Q: What does ML-r2SCAN with HSE06 band edges give for $\mathrm{Po_{Ca}}$ in Ca$_{3}$Si$_{4}$Po$_{4}$O$_{19}$ (P2$_{1}$/c) (growth conditions most conducive to defect formation) (remark: further charges may be stable)?
A: The formation energy with the Fermi level at midgap is 0.6 eV.

Task: estimate the ML-r2SCAN meta-GGA result for neutral $\mathrm{v_{Tm}}$ in TmTl$_{3}$ (C2/m) (Tm-rich limit).
Answer: formation energy 1.2 eV